Machine-learning estimates, not calculations

| crystal | case | functional | association energy ((Mo_Hf-Sc_Hf)^{-2} formed from Mo_Hf^{-1} + Sc_Hf^{-1}, energy released on pairing) [eV] |
|---|---|---|---|
| m-hafnium(IV) oxide | complex formed by a substitutional Sc impurity at the Hf site and a substitutional Mo impurity at the Hf site | ML-predicted HSE06 | -0.19 |